Estimates, from a fitted model

Table. ML-estimated Debye temperature [kelvin].
GeTi = 470
Gd3W2C6 = 380
LaRh3Ge2 = 400
BiPt₂Sc = 190
AgCd₂Sc = 240
LuNi₀.₆₈Si₃.₀₉₈₇Ge₀.₀₃₁₃ = 470
BaCuSi3 (space group I4mm) = 410
TaAuGa = 280
Pb0.1Zr0.9S0.02Te0.98 = 260
KMgGe = 260
ScAg4In = 250
LaPbPt = 200
In₄LaRhSi₂ = 260
Ag₂BaSiTe₄ = 150
SiW3 = 440
Zr₅Ge₂.₂₄Ru₀.₇₆ = 310
TbGa8Au4 = 240
O₉Sr₃Ta₂Zn = 360
ErHfNb = 200
Cu₄ErPb = 260
Rh15Al2S15 = 340
Co₃La₂S₅ = 340
CeNiSn₂ = 250
BaN₅Pr₂S₂Si₂Yb = 380
As₅La₂Re₃ = 290
Fe₆LuV₆ = 410
Co3Pb2Se2 = 200
Ba0.16Sr1.84ZnSb2 = 220
Ba₂FeIrO₆ = 360
Er₅Sb₂Sn₂ = 220
AsCo₂GeLa (space group I4/mmm, tetragonal) = 340
Bi₂La₆Ru (space group P-62m, hexagonal) = 160